A fitted model's guesses for materials that may not exist

rhombohedral KBaInTe$_2$ [R3m, no. 160]
functional: ML-r2SCAN
predicted least direct gap: 1.80 eV

cubic CaLa$_2$B$_2$PbO$_{12}$ [P23, no. 195]
functional: ML-HSE06
predicted least direct gap: 2.98 eV

monoclinic NaLiSrCl$_4$ [P2$_1$/m, no. 11]
functional: ML-r²SCAN+rVV10
predicted least direct gap: 5.80 eV

rhombohedral yttrium dichloride [R3m, no. 160]
functional: ML-HSE06
predicted least direct gap: 2.08 eV

orthorhombic CsYCoS$_3$ [Cmcm, no. 63]
functional: ML-r²SCAN+rVV10
predicted least direct gap: 1.12 eV

hexagonal HfO(CO$_3$) [P-62m, no. 189]
functional: ML-HSE06
predicted least direct gap: 5.93 eV

orthorhombic Ca$_2$Si$_3$O$_8$ [Pbcm, no. 57]
functional: ML-r²SCAN+rVV10
predicted least direct gap: 5.33 eV

Ca3FeSb2O9 [P21/c]
functional: ML-r2SCAN
predicted least direct gap: 0.63 eV

rhombohedral Hg$_3$As$_4$O$_{12}$Cl$_2$ [R-3, no. 148]
functional: ML-r²SCAN+rVV10
predicted least direct gap: 1.94 eV

tetragonal Mg$_3$Zn$_9$C$_4$O$_{18}$F [I4/mmm, no. 139]
functional: ML-HSE06
predicted least direct gap: 2.36 eV

Hg3ZrSe2Br6 [P21/c]
functional: ML-HSE06
predicted least direct gap: 3.29 eV

rhombohedral BaSrSbCl [R3c, no. 161]
functional: ML-HSE06
predicted least direct gap: 1.78 eV

rhombohedral K$_2$NaTlF$_6$ [R-3, no. 148]
functional: ML-HSE06
predicted least direct gap: 5.87 eV

CeLaK2S4 [No. 10]
functional: ML-r²SCAN+rVV10
predicted least direct gap: 0.86 eV

rhombohedral ordered Rb$_{0.5}$Na$_{0.5}$F [R-3m, no. 166]
functional: ML-r2SCAN
predicted least direct gap: 6.86 eV

monoclinic CsGeHSe$_2$S [C2/m, no. 12]
functional: ML-HSE06
predicted least direct gap: 2.81 eV

La2Al6SiC3Br8 [P-3m1]
functional: ML-r²SCAN+rVV10
predicted least direct gap: 1.00 eV

orthorhombic Y$_5$Si$_9$W$_2$N$_{21}$ [P2$_1$2$_1$2$_1$, no. 19]
functional: ML-HSE06
predicted least direct gap: 3.50 eV

BeInAsTe [P3m1]
functional: ML-r²SCAN+rVV10
predicted least direct gap: 1.09 eV

Hg3BSbS7 [Pnma]
functional: ML-r²SCAN+rVV10
predicted least direct gap: 1.47 eV

trigonal Ba$_2$YPu$_3$O$_{11}$ [P-3, no. 147]
functional: ML-r²SCAN+U
predicted least direct gap: 1.29 eV

triclinic C$_9$H$_9$BrNaAg$_7$PS [P-1, no. 2]
functional: ML-r²SCAN+rVV10
predicted least direct gap: 1.73 eV

monoclinic ThCo$_2$O$_6$ [P2$_1$/c, no. 14]
functional: ML-r²SCAN+U
predicted least direct gap: 1.13 eV

triclinic NaAs$_2$S$_4$ [P-1, no. 2]
functional: ML-HSE06
predicted least direct gap: 2.48 eV